- HfTaON glass (21.3 at.% Hf, 14.8 at.% Ta, 31.9 at.% O and 31.9 at.% N): ML-r2SCAN+rVV10 (remark: a learned potential made the glass) formation energy -2.45 eV atom⁻¹
- nickel containing dissolved phosphorus at 400 kelvin: ML-r2SCAN grain boundary segregation free energy -1.09 eV
- HgCd2Te3 (Cc): ML-r2SCAN+rVV10 (remark: without LO-TO splitting) maximum zone-center phonon frequency (no LO-TO splitting) 153 cm-1
- Cu₂S₈Tl₂Zr₃ (Pnna), antisite Tl on the Cu sublattice (Tl_{Cu}), growth conditions most conducive to defect formation: ML-r2SCAN with HSE06 band edges (remark: further charges may be stable) formation energy with the Fermi level at midgap 1.30 eV
- GaSSi (R-3m): ML-r2SCAN+D4 predicted band-gap energy 1.34 eV
- rhombohedral TlSbTe₂(10-11) contacted by monoclinic Ta₂Se₃(10-1): ML-r2SCAN+rVV10 with HSE06 band edges (remark: this method failed a lab check) Schottky barrier Φn 0.11 eV
- lanthanum silicon aluminum oxide glass (Si/(La+Si+Al) = 0.26, Al/(La+Si+Al) = 0.07): ML-r2SCAN (remark: a learned potential made the glass) static dielectric constant ε0 18.7
- Cd₂FN (0001) (R-3m): ML-r2SCAN IP 5.52 eV
- F₅GaMg (C222₁), Al incorporated on the Mg sublattice (Al_{Mg}): ML-r2SCAN with HSE06 band edges (remark: further charges may be stable) transition level ε(0/+1) measured from the VBM 7.00 eV
- Ba₄LiO₁₂Sb₃ (Im-3m): ML-r2SCAN (remark: without LO-TO splitting) maximum zone-center phonon frequency (no LO-TO splitting) 735 cm-1
- LiNi₆Ti (110) (P4/mmm): ML-r2SCAN workfunction 4.09 eV
- RbLaPdO3 (C2/m), (010) surface: an ML model of the study of adsorption in HSE06+D4 (starting from r2SCAN's structures) E_ads of CO (HSE06+D4) -1.48 eV
- monolayer MoTe2 on 1T-TaS2: ML-r2SCAN+rVV10 with HSE06 band edges (remark: this method failed a lab check) Schottky barrier Φn 1.16 eV
- As₂P (Pbam): ML-r2SCAN+rVV10 average electron effective mass 0.40 m_0
- aluminum tantalum hafnium oxide glass (Ta/(Al+Ta+Hf) = 0.26, Hf/(Al+Ta+Hf) = 0.14): ML-r2SCAN+rVV10 (remark: a learned potential made the glass) dens. 5.85 g cm⁻³
- Se-Si-Pb glass (43 at.% Si and 6 at.% Pb, balance Se): ML-r2SCAN (remark: a learned potential made the glass) static dielectric constant ε0 9.1
- interface between ScGa₃ and ZnS(110): ML-r2SCAN interface energy per unit area -0.14 J/m²
- C10H15NO2S (P21): ML-r2SCAN hole effective mass 10.3 m_0
- Cu3Au(111) on LaScO3(100) (orthorhombic perovskite structure): ML-r2SCAN+rVV10 with HSE06 band edges Schottky barrier Φn 2.62 eV
- SiO₂/HfO₂ (amorphous, oxide dipole layer with Mo/Ta = 50/50): ML-r2SCAN (remark: a learned potential made the glass; this method failed a lab check; the HfO2 is largely crystalline) shift in threshold voltage -0.286 V
- HfIn/Al₂O₃ interface, with 7 interfacial O atoms per nm²: ML-r2SCAN (remark: a learned potential made the glass) unrelaxed work of adhesion 2.71 J/m²
- GeLi₂Te₄Zn (Pc): ML-r2SCAN isotopically pure average lattice thermal conductivity at 300 K (r2SCAN, BTE) 3.14 W/m-K
- La₂O₃ (110) (Iba2): ML-r2SCAN+rVV10 IP 4.49 eV
- interface between YC₂ and CdZnTe₂(001): ML-r2SCAN interface energy per unit area -0.53 J/m²